Neural-network predictions for real and hypothetical materials

| formula | space group | theory | result |
|---|---|---|---|
| hexagonal InGaO3(10-12)/tetragonal Ca2ZnN2(001) | - | ML-r²SCAN+rVV10 | shortest nearest-neighbor distance across the interface 2.10 Å |
| FrNa2NbSe4 | I-42m | ML-r²SCAN+rVV10 | predicted smallest direct band-gap energy E_g,dir 2.05 eV |
| YScCSe | I4/m | ML-r2SCAN | E 180 GPa |
| ScRhMoO6 | Pna21 | ML-HSE06 | predicted smallest direct band-gap energy E_g,dir 2.06 eV |
| Ba7SrV4Bi4O24 | P-1 | ML-r2SCAN | ΔE to next CB (same spin) 0.02 eV |
| MgGa2SnAs4 | I-42m | ML-r²SCAN + SOC | valence-band spin-splitting constant 0.0979 eV Å |
| C36H26N8 | Pm | ML-HSE06 | predicted band gap with SOC 1.96 eV |
| Sr16Ti3N6O18 | Pna21 | ML-r2SCAN | absolute hydrostatic piezoelectric constant d_h 1.73 pC/N |